Formula & Space group & Method & Transverse sound speed [km/s] \\
\hline
Ag3Bi15Ca4S34Zr3 & C2/c & ML-r2SCAN+rVV10 & 1.88 \\
Al7CuPt24 & I4/mmm & ML-r²SCAN & 2.25 \\
CrHf2Mg & P4/mmm & ML-r²SCAN & 2.29 \\
Sc3Al & P63/mmc & ML-r²SCAN & 3.83 \\
AgLaPtSn2 & P4/nmm & ML-r²SCAN & 1.88 \\
La5CO4 & Fmm2 & ML-r2SCAN+rVV10 & 2.91 \\
CaPdSn2 & Cmcm & ML-r²SCAN & 1.98 \\
Al4Ba3Be2 & C2/m & ML-r²SCAN & 2.47 \\
Al2In6La2Ta & P4/mmm & ML-r²SCAN & 2.35 \\
BaCl2OSr & C2/m & ML-r²SCAN & 1.78 \\
CoInLaO5 & C2/c & ML-r2SCAN+U & 2.51 \\
Cu4LaPt13Sc2 & Fm-3m & ML-r²SCAN & 2.05 \\
CoInIr2 & P4/mmm & ML-r²SCAN & 2.35 \\
Co2S8Zr3 & C2/m & ML-r2SCAN+rVV10 & 2.64 \\
PrAs & Fm-3m & ML-r²SCAN & 2.78 \\
H26O14Pd4 & P-1 & ML-r2SCAN+rVV10 & 2.21 \\
EuPo & Fm-3m & ML-r²SCAN & 1.68 \\
Sr4Al5 & P63/mmc & ML-r²SCAN & 2.86 \\
Ca4N4Sn & P-1 & ML-r²SCAN & 3.49 \\
CrFe2O24P6V3 & P1 & ML-r2SCAN+U & 3.94 \\
CO3Ti8 & C2/m & ML-r²SCAN & 4.69 \\
ordered Cs0.5K1.5AgSb & Cmcm & ML-r2SCAN+rVV10 & 1.55 \\
LiSmSi & P-62m & ML-r²SCAN & 3.12 \\
BiGa4H3O9 & P2/m & ML-r2SCAN+rVV10 & 2.98 \\
F7KPd8S32 & Pc & ML-r2SCAN+rVV10 & 1.76 \\
MnMo3V4 & P4/mmm & ML-r²SCAN & 3.11 \\
CoMg5Ni2Sr2 & P-1 & ML-r²SCAN & 2.41 \\
Cu3InIrMn3O6 & I4/mmm & ML-r²SCAN & 2.43 \\
ZnGa2GeN4 & Pmc21 & ML-r2SCAN+rVV10 & 4.20 \\
CuMgRu & P4/nmm & ML-r²SCAN & 3.05 \\
S3Sc5Si2 & C2/m & ML-r2SCAN+rVV10 & 4.31 \\
IrPdSi2 & Pmc21 & ML-r²SCAN & 2.98 \\